Estimates, from a fitted model

Columns: ML-estimated band gap [electron-volts]; ML-estimated Debye temperature [kelvins]; ML-estimated thermal conductivity [W m⁻¹ K⁻¹]; ML-estimated formation enthalpy [eV/atom]; ML-estimated atomic volume [Å³]
ZnTe0.98Mn0.02 [F-43m] 2.27, 221, 9.0, -0.59, 28.2
BrOP 4.01, 170, 2.93, -1.07, 24.0
Ga2GeHfS6 2.10, 252, 1.44, -1.02, 22.2
AgSbO2 2.56, 208, 1.34, -0.99, 16.15
Cu3Sb0.36Sn0.64S4 0.96, 289, 2.24, -0.37, 19.47
CaCr2Se4 1.08, 258, 2.34, -1.10, 22.0
B0.08Al0.92As 2.05, 390, 16.9, -0.52, 21.9
GaSb0.4As0.6 0.80, 305, 12.3, -0.32, 24.9
Cs0.05Rb2.95Bi2Br9 2.57, 127, 0.269, -1.32, 37.4
AlB14Ba 1.53, 1005, 17.5, -0.27, 9.12
CuAl0.1Ga0.9Te2 1.35, 227, 4.62, -0.37, 26.9
Na2.97K0.03SmBr6 4.67, 160, 0.65, -1.98, 31.4
AlH4LiO4 7.08, 528, 3.24, -1.88, 8.59
Al0.74In0.26N 3.92, 687, 20.2, -1.20, 11.56
Fe0.17Zr0.96Mn0.04Se2 [P-3m1] 0.50, 233, 1.87, -1.39, 23.5
CoHfRbS3 0.98, 224, 1.27, -1.40, 22.7
GeNa2Se4Sr [R3c] 2.70, 205, 0.96, -1.25, 26.2
Eu5Te3 1.29, 163, 1.44, -1.53, 35.8
H9Na2Re 5.43, 330, 2.44, -0.18, 9.89
K2Zn2.7Cd0.3Se4 2.78, 211, 1.00, -1.06, 25.9
Cr2CuO8Sr2 1.38, 357, 1.94, -2.27, 14.17
KMgBi5S9 1.13, 197, 0.71, -0.59, 25.6
AgAl0.56In0.44Se2 1.94, 190, 0.57, -0.60, 25.4
Li2.4As0.1Se0.9 3.15, 403, 2.85, -1.28, 17.07
RbMnSiF4 5.43, 314, 1.15, -2.90, 16.03
Br2Cl2H8MgN2 5.60, 264, 1.15, -0.88, 14.00
NiS1.8Se0.2 0.40, 401, 3.95, -0.42, 15.76
CsNaCd0.8Mg0.2Se2 2.52, 176, 0.61, -1.19, 30.9
InAs0.27P0.73 1.12, 284, 17.9, -0.35, 26.0
KSe2Tb 3.02, 236, 2.67, -2.00, 29.0
In2Na2S6Sn 2.65, 200, 1.35, -0.90, 25.5
NiO0.8S0.2 2.42, 493, 11.8, -1.08, 10.11